## monoclinic ClH2O2Tm (P2_1/m, monoclinic)
ML-HSE06 results
remark: 4f levels left out
estimated energy band gap: 6.31 eV

## CuBrF (Pmmn)
ML-HSE06 results
estimated energy band gap: 2.54 eV

## rhombohedral Ag3Rb3Sb2 (R-3m, rhombohedral)
ML-HSE06 results
estimated energy band gap: 1.81 eV

## monoclinic CaCdS4Sr2 (P2/m, monoclinic)
ML-HSE06 results
estimated energy band gap: 3.13 eV